Learned estimates of DFT results (not first-principles results).

ML-HSE06 gives Pd3Ni4Bi2Sb2 (space group I-42m) an estimated band gap of 0.0 eV.

ML-r2SCAN+rVV10 gives sulphuryl fluoride (space group P4_12_12) a hole mass of 12 m_e.

ML-r²SCAN predicts that the (001) surface of TcCoIn (space group I4mm) has a surface energy of 1.2 J/m2.

ML-r2SCAN+rVV10 with HSE06 band edges predicts that the Bi (01-12)/1L α-In2Se3 (octahedral In down) junction (remark: this method failed a lab check) has an electron barrier of -0.4 eV.

ML-r2SCAN+U predicts that Zn2Zr3O8 (space group P31m) (T/K = 300) has an isotopically pure lattice thermal conductivity of 5 W/(m K).

ML-r²SCAN gives BaNdGaO4 (space group I4mm) a formation energy of -2.9 eV/atom.

ML-HSE06 predicts that Sc2GeS (space group I41/amd) has an estimated band gap of 0.0 eV.

ML-r2SCAN+rVV10 with HSE06 band edges gives the Sn (100)/1L α-In2Se3 (octahedral In down) junction (remark: this method failed a lab check) an electron barrier of -0.5 eV.

ML-r2SCAN+rVV10 predicts that Rh (111)/W5Si3-structured W5Si3 (101) (remark: this method failed a lab check) has a work of separation of 5.0 J/m².

ML-r2SCAN+rVV10 with HSE06 band edges gives Ru (0001)/orthorhombic perovskite-structured LaScO3 (100) an electron barrier of 2.4 eV.

ML-r2SCAN+rVV10 predicts that Cmc21 Ca3Ti2O7(100) on I-4 Cu2ZnSnS4(001) (remark: this method failed a lab check) has a work of separation of 1.2 J/m².

ML-r2SCAN on a learned potential's paths gives diffusion of interstitial sulfur in ordered BeSe0.25S0.75 (space group P-43m) (path: the easiest) a migration barrier of 0.5 eV.

ML-r²SCAN gives a neutral missing platinum atom (v_Pt) in Ca3La3Pt2C (space group Cmcm) (platinum chemical potential at its upper limit) a formation energy of 2.7 eV.

ML-r²SCAN gives Hf2TiS (space group P6_3/mmc) a resistivity at 300 K of 51 μΩ cm.

ML-DD-RSH-CAM with spin-orbit coupling predicts that Ce2H4Se (space group R-3m) has an estimated band gap of 2.8 eV.

ML-r²SCAN gives KN5O13 (space group Pbcm) an electron effective mass of 9 m_e.

ML-r2SCAN with HSE06 band edges predicts that interstitial N in Ti2(CN2)3 (space group P6322) (remark: further charges may be stable) has a transition level above valence band (0/-1) of 1.0 eV.

ML-r2SCAN with HSE06 band edges predicts that a missing barium atom (v_Ba) in Ba3B2As4 (space group C2/c) (Δμ at the growth limit of lowest defect ΔHf) (remark: further charges may be stable) has a formation energy with Fermi level in mid gap of 1.6 eV.

ML-r²SCAN gives MgCrZr2N4 (space group I-4m2) a plasma frequency of 3.5 eV.

ML-r²SCAN gives Sc3SiN2 (space group P6_3/mmc) a formation energy of -1.7 eV/atom.

ML-r²SCAN predicts that ruthenium containing dissolved oxygen at 600 kelvin has a free energy of segregation to grain boundaries of -1.5 eV.

ML-r²SCAN gives Cr3AlCu4 (space group P2_1/c) a mean linear thermal expansion at 300 K of 14 ppm/K.

ML-r²SCAN gives WGe2 on AlGaSb2(001) an interface energy of 1.2 J/m².

ML-r²SCAN gives amorphous SiO2/HfO2 with an oxide layer of 75% Mo and 25% Be (remark: a learned potential made the glass; this method failed a lab check; the HfO2 is largely crystalline) a threshold shift of -0.12 V.